| Formula | Symmetry | System | Method | Remark | Result |
|---|---|---|---|---|---|
| Fe₂RuHg intermetallic | P4₂/mcm | (102)-oriented surface | ML-DFT-r2SCAN | - | surface energy 1.41 J/m2 |
| Pb2OsO6 | P21/c | (112) surface | ML-DFT-r2SCAN | - | work function 5.55 eV |
| SrBeZr2N4 | Cmcm | - | ML-DFT-r2SCAN | without LO-TO splitting | highest zone-center phonon 906 cm-1 |
| La3ZnIn2 | P-3m1 | (0001) surface | ML-RPBE | - | adsorption energy of N by RPBE -1.44 eV |
| ordered AgThNTe₀.₅S₀.₅ | P4/nmm | - | ML-DFT-r2SCAN | - | bulk modulus 85 GPa |
| Ir10Be3Ga7 | P4mm | - | ML-DFT-r2SCAN | - | formation energy -0.51 eV/atom |
| NdO₈P₂Tl₃ | P2₁/m | - | ML-DFT-r2SCAN | - | hole mass 2.19 m_e |
| C20H30Cl2O2P2Pt | P-1 | - | ML-r²SCAN+rVV10 | - | hole mass 17.4 m_e |